Calculated results with some random noise added

According to approximate HSE06, Al on Ga's site next to Li on Ga's site in wurtzite GaN (P63mc) has an association energy (neutral pair from neutral constituents, isolated defects minus complex) of 0.25 eV. According to approximate HSE06, a complex of a N-for-O substitution and a Ge-for-La substitution (N_O–Ge_La) in hexagonal La₂O₃ (remark: the host may rearrange around N_O(+1)) has an association energy (Ge_La (q = +1) + N_O (q = +1) -> (Ge_La-N_O) (q = +2), isolated defects minus complex) of 0.78 eV. According to approximate HSE06, a complex of an Al vacancy and a Zn-for-Al substitution (V_Al–Zn_Al) in corundum (Al₂O₃) (remark: Zn_Al–v_Al(-4) may not be converged; Zn_Al–v_Al can rearrange into a lower defect) has a (3−/4−) level relative to the valence band maximum of 2.94 eV. According to approximate HSE06, C on Si's site next to S on C's site in 4H-SiC (P63mc) (remark: C_Si–S_C can rearrange into a lower defect) has an association energy (neutral pair from neutral constituents, isolated defects minus complex) of 2.34 eV. At the approximate HSE06 level, a complex of a Ti-for-Hf substitution and a C-for-O substitution (Ti_Hf–C_O) in baddeleyite-type HfO₂ shows an association energy (neutral pair from neutral constituents, isolated defects minus complex) of 0.75 eV. According to approximate HSE06, an As-vacancy complex (V_C–As_C) in diamond (C) has a (1+/0) level relative to the valence band maximum of 0.83 eV. According to approximate HSE06, Au on Si's site next to B on Si's site in diamond cubic Si (Fd-3m) has a (1+/0) level relative to the valence band maximum of 0.43 eV. According to approximate HSE06, B on Si's site next to Ti on Hf's site in HfSiO4 (I41/amd) has a (1−/2−) level's depth below the conduction band minimum of 2.34 eV. At the approximate HSE06 level, a complex of a N-for-O substitution and a Ga-for-Mg substitution (N_O–Ga_Mg) in MgO (Fm3̄m, no. 225) (remark: Ga_Mg–N_O(+4) may not be converged) shows a (4+/2+) level relative to the valence band maximum of 0.06 eV. At the approximate HSE06 level, a complex of a H interstitial defect and a S-for-P substitution (Hᵢ–S_P) in zinc-blende GaP shows an association energy (EF at the VBM, isolated defects minus complex) of -0.52 eV. According to approximate HSE06, a complex of an O vacancy and a Zn-for-Ga substitution (V_O–Zn_Ga) in β-Ga₂O₃ has an association energy (Zn_Ga (q = -1) + V_O (q = 0) -> (Zn_Ga-V_O) (q = -1), isolated defects minus complex) of -0.21 eV. According to approximate HSE06, Inᵢ diffusion in bixbyite Y₂O₃ (q=+3) has a ΔEm for 3D migration of 1.22 eV. At the approximate HSE06 level, a complex of a C-for-O substitution and a C-for-O substitution (C_O–C_O) in bixbyite In₂O₃ (Ia3̄, no. 206) (remark: a level of C_O–C_O may be missing) shows an association energy (neutral pair from neutral constituents, isolated defects minus complex) of 4.95 eV. According to approximate HSE06, C on O's site next to N on O's site in α-quartz SiO2 (P3221) has a (1+/0) level relative to the valence band maximum of 3.22 eV. According to approximate HSE06, a complex of a Se vacancy and a Cl-for-Se substitution (V_Se–Cl_Se) in 2H-WSe₂ has a (0/1−) level relative to the valence band maximum of 1.72 eV. At the approximate HSE06 level, a complex of a Ga-for-Zr substitution and a Cl-for-O substitution (Ga_Zr–Cl_O) in monoclinic ZrO₂ shows an association energy (neutral pair from neutral constituents, isolated defects minus complex) of 5.52 eV. According to approximate r2SCAN, Mnᵢ diffusion in β-Si₃N₄ (q=0, unpaired electrons: 3) has an Em along [0 0 1] of 0 eV. According to approximate HSE06, a complex of an O-for-N substitution and an O-for-N substitution (O_N–O_N) in wurtzite AlN (P6₃mc, no. 186) has an association energy (EF at midgap, isolated defects minus complex) of -0.87 eV. According to approximate HSE06, Li on Zn's site next to N on O's site in wurtzite ZnO (P63mc) (remark: Li_Zn probably holds its hole too weakly here) has an association energy (Li_Zn (q = -1) + N_O (q = 0) -> (Li_Zn-N_O) (q = -1), isolated defects minus complex) of -0.03 eV. At the approximate HSE06 level, Li on Be's site next to a vacancy of Be in wurtzite BeO (P63mc) (remark: Li_Be–v_Be can rearrange into a lower defect) shows a (0/1−) level relative to the valence band maximum of 1.66 eV. At the approximate HSE06 level, Ti migration by the interstitial mechanism in YF3 (Pnma) (orthorhombic, charge +2, unpaired electrons: 2) shows an Em along [0 1 0] of 1.95 eV. According to approximate HSE06, a complex of an O-on-N antisite and a F-for-O substitution (O_N–F_O) in sinoite (Si₂N₂O) (remark: some electrons of O_N(-3) may be the host's own) has an association energy (EF at the CBM, isolated defects minus complex) of -0.65 eV. At the approximate HSE06 level, P on Si's site next to interstitial H in ZrSiO4 (I41/amd) shows a (2+/0) level relative to the valence band maximum of 3.94 eV. At the approximate r2SCAN level, Cu migration by the vacancy mechanism in Ir (Fm-3m) (fcc, on Ir's site, paired with a vacancy of Ir) shows a ΔEm for 3D migration of 2.83 eV. At the approximate r2SCAN level, H migration by the interstitial mechanism in InP (F-43m) (zinc-blende, charge +1) shows a ΔEm for 3D migration of 1.35 eV. According to approximate HSE06, a complex of a Ta-for-Hf substitution and a N-for-O substitution (Ta_Hf–N_O) in ordered Hf₀.₅Zr₀.₅O₂ (Pc, no. 7) (ordered alloy phase) (remark: the host may rearrange around N_O–Ta_Hf(+6); N_O–Ta_Hf(+6) may not be converged) has a (6+/4+) level relative to the valence band maximum of 0.9 eV. At the approximate r2SCAN level, C migration by the interstitial mechanism in TiO2 (I41/amd) (anatase, charge +4) shows a ΔEm for 3D migration of 1.42 eV. At the approximate HSE06 level, Al on Zn's site next to a vacancy of O in InGaZnO4 (P2/m) (an ordered alloy) shows an association energy (EF at midgap, isolated defects minus complex) of -0.96 eV. At the approximate r2SCAN level, Znᵢ diffusion in zinc-blende AlAs (q=0) shows a ΔEm for 3D migration of 1.27 eV. According to approximate r2SCAN, Sbᵢ diffusion in zinc-blende ZnS (q=+1) has a ΔEm for 3D migration of 0.91 eV. At the approximate HSE06 level, a complex of a substitutional N impurity and a substitutional C impurity (N_Ge–C_Ge) in alpha-Ge shows an association energy (C_Ge (q = 0) + N_Ge (q = -1) + e⁻ -> (C_Ge-N_Ge) (q = -2), isolated defects minus complex) of 0.72 eV. At the approximate HSE06 level, Naᵢ diffusion in rutile SnO₂ (q=+1) shows an Em along [0 0 1] of 0.29 eV.